# Approximate values from a learned model for possibly hypothetical materials (not calculations)

With ML-DFT (r2SCAN), we obtain for the LaPd5/ZnO(0001) interface an interfacial energy of -0.7 J m-2.
Calculations on P6/mmm YSi2(10-11) on P63/m Ca5P3O12F(0001) with ML-r2SCAN+rVV10 with HSE06 band edges (remark: this method failed a lab check) yield an n-type barrier height of 3.2 eV.
Calculations on the (110) face of Y4C3 (space group I-43d) (from the bulk band edges) with ML-hybrid DFT (HSE06) yield an IP of 3.3 eV.
With an ML model of a dielectric-dependent hybrid + spin-orbit coupling, we obtain for the SrxPb1−xSnO3 (x = 0.5)–BiErO3 heterointerface, pseudomorphic on SrSn0.5Ti0.5O3(001) (remark: this method failed a lab check) a conduction band step from Sr0.5Pb0.5SnO3 to BiErO3 of 0.9 eV.
With ML-rev-vdW-DF2, we obtain for TiGeSe4 (space group Cmc2_1) a predicted Eg of 0.2 eV.
With ML-r2SCAN+rVV10, we obtain for the (010) surface of Ge6Sb3As (space group Pm) a specific surface energy of 0.7 J m-2.
Calculations on monolayer WSSe (S side down) on a TiS2 electrode with ML-r2SCAN+rVV10 yield a rigid work of separation of 0.3 J m-2.
Calculations on the (104) face of SnCaSe2 (space group P4/mmm) with ML-DFT (r2SCAN) yield a specific surface energy of 0.3 J m-2.
Calculations on interstitial hydrogen in SiC (space group P6_3mc) with an ML model of the study of a defect (r2SCAN, against HSE06's band edges) (remark: further charges may be stable) yield a ΔHf of the defect at EF = E_VBM + Eg/2 in its most favorable growth limit of 3.0 eV.
Calculations on Sr6BBr3F12 (space group R3m) with ML-DFT (r2SCAN) yield a rigidity modulus of 23 GPa.
Calculations on CdSiAsN (space group I2_12_12_1) with ML-DFT (r2SCAN) yield an average electron effective mass of 0.18 m0.
Calculations on the amorphous Al2O3/largely disordered NiPb interface, interfacial oxygen 7 nm⁻² with ML-DFT (r2SCAN) (remark: a learned potential made the glass) yield an unrelaxed work of adhesion of 1.7 J m-2.
Calculations on the (011) face of PdSe2O6 (space group P2_1/c) (from the bulk band edges) with ML-hybrid DFT (HSE06) yield an IP of 9.1 eV.
With ML-DFT (r2SCAN), we obtain for Mo7TiN12 (space group C2/m) a predicted Eg of 0.0 eV.
Calculations on amorphous W57Hf43 oxide with ML-r2SCAN with HSE06's shift (remark: a learned potential made the glass; this method failed a lab check) yield a predicted band gap energy by the Tauc method of 4.2 eV.
With ML-r2SCAN+rVV10 with HSE06 band edges, we obtain for monolayer arsenene on Pb(110) (remark: this method failed a lab check) an n-type barrier height of 0.6 eV.
With ML-DFT (r2SCAN), we obtain for Sn2Ni2NbSc (space group Pmn2_1) (remark: without LO-TO splitting) a highest-frequency Γ mode without LO–TO splitting of 274 cm^-1.
Calculations on the amorphous HfO2/largely disordered Zn interface with ML-DFT (r2SCAN) (remark: a learned potential made the glass; this method failed a lab check) yield an EWF of 3.9 eV.
With ML-HSE06 + spin-orbit coupling, we obtain for the In0.9375Ga0.0625As0.9375Sb0.0625–GaAs1−xSbx (x = 0.5625) heterointerface, pseudomorphic on InP(001) (remark: this method failed a lab check) a conduction band step from In0.9375Ga0.0625As0.9375Sb0.0625 to GaAs0.4375Sb0.5625 of 0.7 eV.
Calculations on C18H17N3 (space group P-1) (T = 300 K) with ML-DFT (r2SCAN) yield a κ_lat without phonon-isotope scattering of 1.6 W m⁻¹ K⁻¹.
Calculations on amorphous C72W28 at 1.827 g/cm³ with ML-r2SCAN+rVV10 (remark: a learned potential made the glass) yield a per-atom formation energy of 0.5 eV atom⁻¹.
Calculations on Ag2Mg3Y (space group P6_3/mmc) with ML-PBEsol + spin-orbit coupling yield a room-temperature resistivity of 23 μΩ cm.
With ML-r2SCAN, averaged at 300 K, over all directions, we obtain for Mg3SiHg2SeS5 (space group Aea2) an avg. mh* of 1.0 m0.
With ML-DFT (r2SCAN), we obtain for Ti12Sc3Zr9Mg15N5 (space group P-31m) a bulk elastic modulus of 78 GPa.
With ML-r2SCAN+rVV10, we obtain for Pb2TlNaBr6 (space group R3) an effective mass of a hole (m*h) of 1.0 m0.
Calculations on a fluorine-on-sulfur substitution in SnS (space group Pnma) with ML-r2SCAN+rVV10 with HSE06 band edges (remark: further charges may be stable) yield a transition level ε(0/1+) measured from the VBM of 1.1 eV.
Calculations on the (100) face of Pt7InZr5Dy (space group F-43m) with ML-RPBE yield a carbon adsorption energy calculated with the RPBE functional of 2.6 eV.
With ML-DFT (r2SCAN), we obtain for MgB4O7 (space group Cmcm) an enthalpy of formation of -2.7 eV atom⁻¹.
With ML-r2SCAN+rVV10, we obtain for Cr(110) on a BeO(11−20) substrate (remark: this method failed a lab check) a reversible work per unit area to separate the interface into two free surfaces of 1.1 J m-2.
With ML-DFT (r2SCAN), we obtain for the (102) surface of Mg6In3Co2Cu3S14 (space group I-42m) a specific surface energy of 0.6 J m-2.
Calculations on NiCo3As2 (space group P4mm) with ML-DFT (r2SCAN) yield a plasma frequency of 3.0 eV.
Calculations on Cu on Zn's site in ZnBeGe2N4 (space group I-4) with ML-hybrid DFT (HSE06) (remark: further charges may be stable) yield a transition level ε(1-/0) measured from the VBM of 2.0 eV.